formula, space group, case, method, antisite pair formation energy (nearby sites) [eV]
In1 Y1 Zn1, "P-62m, no. 189", "In_Zn–Zn_In double antisite, charge: 0", ML-DFT (r2SCAN), 0.5
ZrN (zirconium nitride), "P-6m2, no. 187", "N_Zr–Zr_N double antisite, charge: 0", ML-DFT (r2SCAN), 13.4
D022 TaGa3, -, "Ga_Ta–Ta_Ga double antisite, charge: 0", ML-DFT (r2SCAN), 3.2
Ge4 La2 Pt3 Sn1, "P-4m2, no. 115", "La_Pt–Pt_La double antisite, charge: 0", ML-DFT (r2SCAN), 4.0
InNbO4 (indium niobate), "C2/m, no. 12", "In_Nb–Nb_In double antisite, charge: 0", ML-DFT (r2SCAN), 1.9
Cu1 Mn1 O3, "P-1, no. 2", "Mn_Cu–Cu_Mn double antisite, charge: 0", ML-DFT (r2SCAN), 1.3
BaSc3InN2, P4/nmm, "Sc and Ba on each other's sites, charge: 0", ML-DFT (r2SCAN), 3.5
Al2Ga3Rh5, R3m, "Ga and Rh on each other's sites, charge: 0", ML-DFT (r2SCAN), 1.9
B6 Cr4 Zn1, "Cmmm, no. 65", "Zn_Cr–Cr_Zn double antisite, charge: 0", ML-DFT (r2SCAN), 2.2
Np2 O7 Rb2 Sr1, "I4/mmm, no. 139", "Np_Rb–Rb_Np double antisite, charge: 0", ML-DFT (r2SCAN), 4.1
Al1 Mn1 Zn2, "Fm-3m, no. 225", "Al_Mn–Mn_Al double antisite, charge: 0", ML-DFT (r2SCAN), 0.3
C6 F2 O10 P10, "P2_1/c, no. 14", "F_O–O_F double antisite, charge: 0", ML-r2SCAN+rVV10, 1.0
Al1 Rh1 Ru1 Ti1, "F-43m, no. 216", "Rh_Al–Al_Rh double antisite, charge: 0", ML-DFT (r2SCAN), 3.6
Mo1 Sn2, "R3m, no. 160", "Mo_Sn–Sn_Mo double antisite, charge: 0", ML-r2SCAN+rVV10, 3.3
N4 W1 Zr4, "I4/m, no. 87", "W_Zr–Zr_W double antisite, charge: 0", ML-DFT (r2SCAN), 2.5
Ba2 Sr1, "I4/mmm, no. 139", "Sr_Ba–Ba_Sr double antisite, charge: 0", ML-DFT (r2SCAN), 0.0
PN (phosphorus mononitride), "P-6m2, no. 187", "N_P–P_N double antisite, charge: 0", ML-DFT (r2SCAN), 4.8
Cd2ZrSiAs4, I-4, "Zr and Si on each other's sites, charge: 0", ML-DFT (r2SCAN), 2.1
Rb5PdAuO2, P4/mmm, "Au and Pd on each other's sites, charge: 0", ML-DFT (r2SCAN), 0.6
Cu5 Ni1 Pt2, "Pbam, no. 55", "Pt_Ni–Ni_Pt double antisite, charge: 0", ML-DFT (r2SCAN), 0.0
C1 Cu3 Ti3, "Fd-3m, no. 227", "Cu_Ti–Ti_Cu double antisite, charge: 0", ML-DFT (r2SCAN), 1.8
Ta2ReCoAl2, C2/m, "Re and Co on each other's sites, charge: 0", ML-DFT (r2SCAN), 0.3
Cr1 Cu1 Tc6, "P4/mmm, no. 123", "Cu_Cr–Cr_Cu double antisite, charge: 0", ML-DFT (r2SCAN), -0.1
Al1 C4 V3, "Pm-3m, no. 221", "paired Al-on-V and V-on-Al antisites, charge: 0", ML-DFT (r2SCAN), 0.0
HfSb2O7, C2/c, "Sb and Hf on each other's sites, charge: 0", ML-DFT (r2SCAN), 0.8
Ag2 Ba1 F8, "I422, no. 97", "Ag_Ba–Ba_Ag double antisite, charge: 0", ML-DFT (r2SCAN), 3.1
ordered Mg0.5Cd0.5Te, "R3m, no. 160", "Mg_Cd–Cd_Mg double antisite, charge: 0", ML-DFT (r2SCAN), 0.0
Au3 F8, "P2_1/c, no. 14", "Au_F–F_Au double antisite, charge: 0", ML-r2SCAN+rVV10, 2.7
Au3 Ba2 Pd1 Zn4, "P-4m2, no. 115", "Pd_Zn–Zn_Pd double antisite, charge: 0", ML-DFT (r2SCAN), 0.1
Ag1 Ba1 P1, "P-62m, no. 189", "Ag_Ba–Ba_Ag double antisite, charge: 0", ML-DFT (r2SCAN), 2.4
Be2In2S5, Pna21, "Be and In on each other's sites, charge: 0", ML-DFT (r2SCAN), 0.8
AuC3NH5Cl, P21/m, "H and Au on each other's sites, charge: 0", ML-r2SCAN+rVV10, 1.7